Approximate values from a learned model for possibly hypothetical materials (not first-principles results):

At the ML-r2SCAN meta-GGA level, Sr₂SnO₉P₂ [C2/c, No. 15] shows a gap slope with pressure of 74 meV/GPa.
At the ML-r2SCAN+rVV10 level, C₉H₃N₃ [C2/c, No. 15] shows a gap slope with pressure of -176 meV/GPa.